At the ML-r2SCAN+rVV10 level, the (010) face of Ga<sub>5</sub>P<sub>3</sub>Te<sub>3</sub> (No. 9) shows a VBM depth below vacuum of 5.15 eV. At the ML-r2SCAN+rVV10 with HSE06 band edges level, K<sub>2</sub>Pt (110) covered by calcium hexafluoroplatinate (10-11) shows a valence-band edge of the film above that of the substrate of -3.31 eV. According to ML-r2SCAN+rVV10, RbCuHgO<sub>2</sub> (No. 119) has a formation energy per atom of -0.85 eV per atom. At the ML-r2SCAN+rVV10 level, palladium (111) in contact with Sn-terminated zirconium tin carbide (0001) (remark: this method failed a lab check) shows a work of interfacial separation per unit area of 3.68 J/m2. At the ML-r2SCAN meta-GGA level, a (0 0 1) slab of Ba5 Ge1 La1 N2 Sb1 (Pmmm, No. 47) shows an electron work function of 1.89 eV. According to ML-r2SCAN+rVV10, the (116) surface of In2GaAs3 (I-4m2) has a VBM depth below vacuum of 5.13 eV. According to ML-HSE06 on a learned potential's paths, Cl vacancy (V<sub>Cl</sub>) diffusion in Cs<sub>3</sub>TeO<sub>4</sub>Cl (No. 215) (ion charge: 1, path: the easiest) has an activation energy for migration of 0.62 eV. According to ML-r2SCAN meta-GGA, the (0001) face of Tl<sub>3</sub>SbS<sub>3</sub> (No. 160) has an E<sub>surf</sub> of 0.15 J/m2. According to ML-r2SCAN+rVV10 with HSE06 band edges, ruthenium (0001) in contact with quartz-structured silica (0001) has an n-type SBH of 2.70 eV. According to ML-r2SCAN+rVV10, C16H2Br2F10Fr4 (P-1) has an estimated bandgap of 3.28 eV. At the ML-HSE06+SOC level, Zn0.3125Cd0.6875Se/In0.3125Ga0.6875As0.5P0.5 on GaAs(001) (remark: this method failed a lab check) shows a valence-band edge of the first layer above that of the second layer of -0.48 eV. At the ML-r2SCAN meta-GGA level, Al33Zn22Pt25 (R3m) shows a shear modulus of 51 GPa.